Estimates for ideal, clean interfaces

LiZn(100) with a Ca(110) overlayer by ML-r2SCAN+rVV10 -> work of separation 1.23 J/m²
MgH2(110) with an YAg(100) overlayer by ML-r2SCAN+rVV10 (remark: this method failed a lab check: work of separation) -> work of separation 1.61 J/m²
K3P(10-10) with a Pt(100) overlayer by ML-r2SCAN+rVV10 (remark: this method failed a lab check: work of separation) -> work of separation 1.16 J/m²
Zn2PN3(100) with a W5Si3(101) overlayer by ML-r2SCAN+rVV10 (remark: this method failed a lab check: work of separation) -> work of separation 2.19 J/m²
FeAl3Si2(100) with an InTe(100) overlayer by ML-r2SCAN+rVV10 -> work of separation 0.81 J/m²
HoTl(111) with a ZrSiSe(001) overlayer by ML-r2SCAN+rVV10 -> work of separation 1.17 J/m²
Pb(111) on LiYF4(112) (scheelite structure) by ML-r2SCAN+rVV10 (remark: this method failed a lab check: a work of adhesion's change between two substrates) -> work of separation 0.26 J/m²
Cu3Au(111) on top of LaAlO3(11−20) by ML-r2SCAN+rVV10 (remark: this method failed a lab check: a work of adhesion's change between two substrates) -> work of separation 1.06 J/m²
Pm-3m Sc3InN(100) on I4/mmm VNi3(101) by ML-r2SCAN+rVV10 -> work of separation 4.07 J/m²
Pbcn W2C(010) on P42/n Nb3Si(110) by ML-r2SCAN+rVV10 -> work of separation 5.79 J/m²
Ta2N(10-10) with a Cu(100) overlayer by ML-r2SCAN+rVV10 -> work of separation 3.52 J/m²
Se(10-10) with an AlF3(0001) overlayer by ML-r2SCAN+rVV10 -> work of separation 0.2 J/m²
Ta5N6(0001) with an YB12(111) overlayer by ML-r2SCAN+rVV10 -> work of separation 4.1 J/m²
CaTi2O4(010) with a TiH2(101) overlayer by ML-r2SCAN+rVV10 -> work of separation 2.18 J/m²
Pnma FeB(110) on P4/mmm MnPt(001) by ML-r2SCAN+rVV10 -> work of separation 4.17 J/m²
Nb2O5(100) with a Mg(0001) overlayer by ML-r2SCAN+rVV10 (remark: this method failed a lab check: work of separation) -> work of separation 1.34 J/m²
ScAlN2(010) [wurtzite (10-10)] with a Pt2Si3(0001) overlayer by ML-r2SCAN+rVV10 (remark: this method failed a lab check: work of separation) -> work of separation 2.77 J/m²
MgSb2O6(001) with a ZnGeAs2(110) overlayer by ML-r2SCAN+rVV10 -> work of separation 1.32 J/m²
W(110) on top of V-ended VB2(0001) by ML-r2SCAN+rVV10 (remark: this method has passed no lab check, and failed one on pairs that react) -> work of separation 6.4 J/m²
Pm-3n W(100) on Cmcm TaB(010) by ML-r2SCAN+rVV10 -> work of separation 6.54 J/m²
Na3AgO2(001) with a PdCu3(100) overlayer by ML-r2SCAN+rVV10 (remark: this method failed a lab check: work of separation) -> work of separation 0.95 J/m²
NdGaO3(100) with a TiH2(101) overlayer by ML-r2SCAN+rVV10 (remark: this method failed a lab check: work of separation) -> work of separation 1.66 J/m²
TaAs(001) with a Nb3S4(10-10) overlayer by ML-r2SCAN+rVV10 -> work of separation 2.55 J/m²
TiAl(101) with a Ni2In3(0001) overlayer by ML-r2SCAN+rVV10 -> work of separation 2.4 J/m²
TiB(101) with a Ta2Ni(101) overlayer by ML-r2SCAN+rVV10 -> work of separation 5.41 J/m²
Ru2Si(100) with a TaIrTe4(001) overlayer by ML-r2SCAN+rVV10 -> work of separation 1.94 J/m²
Cu2CdSnS4(001) with a NdZn(100) overlayer by ML-r2SCAN+rVV10 (remark: this method failed a lab check: work of separation) -> work of separation 2.73 J/m²
Pm-3m YAg(110) on R-3m Sr2NI(0001) by ML-r2SCAN+rVV10 (remark: this method failed a lab check: work of separation) -> work of separation 0.45 J/m²
Pr2O2Te(103) with a BaSnO3(110) overlayer by ML-r2SCAN+rVV10 -> work of separation 1.48 J/m²
Rb2SnCl6(111) with a CoPt(101) overlayer by ML-r2SCAN+rVV10 (remark: this method failed a lab check: work of separation) -> work of separation 0.54 J/m²
Ru5Si3(110) with a Mo(111) overlayer by ML-r2SCAN+rVV10 -> work of separation 5.12 J/m²
P2/c GdTaO4(001) on P-31m BaSb2O6(10-12) by ML-r2SCAN+rVV10 -> work of separation 1.59 J/m²